At the ML-HSE06 on a learned potential's paths level, migration of the boron interstitial in HBO2 (metaboric acid) (C2) (ion charge: 2, path: the easiest) shows a migration barrier of 0.71 eV.

At the ML-HSE06 on a learned potential's paths level, potassium vacancy hopping in K2PbCaMoI5 (Pnma) (ion charge: 1, path: the easiest) shows a migration barrier of 0.59 eV.

According to ML-r2SCAN on a learned potential's paths, migration of the calcium interstitial in CaIn2B10O19 (C2) (ion charge: 2, path: the easiest) has a migration barrier of 1.83 eV.

At the ML-HSE06 on a learned potential's paths level, migration of the sodium interstitial in BaTbNaTe3 (Cmcm) (ion charge: 1, path: the easiest) shows a migration barrier of 0.51 eV.

According to ML-HSE06 on a learned potential's paths, zinc vacancy hopping in La2ZnPtO6 (P2_1/m) (ion charge: 2, path: the easiest) has a migration barrier of 1.94 eV.

At the ML-r2SCAN+U on a learned potential's paths level, oxygen vacancy hopping in pyrochlore lanthanum stannate (ion charge: -2, path: the easiest) shows a migration barrier of 0.79 eV.

According to ML-HSE06 on a learned potential's paths, calcium vacancy hopping in Ca2CuO3 (dicalcium cuprate) (Immm) (ion charge: 2, path: the easiest) has a migration barrier of 1.12 eV.

According to ML-r2SCAN on a learned potential's paths, migration of the aluminum interstitial in NiAl (nickel monoaluminide) (P2_13) (path: the easiest) has a migration barrier of 0.31 eV.